# A fitted model's guesses for possibly hypothetical materials (not calculations)

ML-r²SCAN+rVV10 run on Ni5GeBi (I4/mmm) finished: ΔHf = -0.03 eV/atom
ML-r2SCAN meta-GGA run on amorphous La58Sb32Ti10 oxide (remark: a learned potential made the glass) finished: estimated bandgap energy with band tails included = 3.50 eV